Estimates, from a fitted model

# ML-estimated band gap energy [electron volts]; ML-estimated maximum zone-centre phonon frequency [cm⁻¹]; ML-estimated characteristic Debye temperature [kelvins]
garnet Tm3Fe5O12, 1.95 735 506
Rb2AgBi0.4Sb0.6Br6, 2.10 190 141
As0.12GaSb0.88 (F-43m, No. 216), 0.63 245 277
B6N (R-3m), 2.49 1211 1352
CaLa2O4, 5.19 574 393
Cd(LaO2)2, 3.93 552 344
Li2Gd2H10WO12, 4.73 2697 365
Pb0.9Ba0.1TiO3 (P4mm, No. 99), 3.60 752 319